Learned estimates of DFT results for possibly hypothetical materials:

compound, space group, case, method, E_vac − E_VBM [eV]
Ta5Fr3O14, P31m, (10-10) face, ML-r²SCAN, 5.9
Y12TiNbAl3P2O35, P2/c, (102) surface, ML-r²SCAN, 5.7
ordered In0.5GaAl0.5O3, R3, (2-1-16) face, ML-r2SCAN+rVV10, 6.7
TlGaCl6, P21212, (011) surface, ML-r2SCAN+D4, 8.3
double perovskite AlSr2SbO6, -, (210) face, ML-r²SCAN, 4.9
Na2RbBO3, Pmmn, (110) face, ML-r²SCAN, 2.8
ZnRb2SiS4, C2/c, (100) face, ML-r²SCAN, 4.7
KCuGeS3, P2221, (100) surface, ML-r2SCAN+rVV10, 3.8
Na3N, Pm-3n, (111) face, ML-r²SCAN, 2.3
AlNa3O3, P2_1/c, (111) face, ML-r²SCAN, 3.7
CoSiNi3C2O10, P-1, (001) face, ML-r2SCAN+U, 6.4
C5H7N5O6, P-1, (010) face, ML-r2SCAN+rVV10, 6.7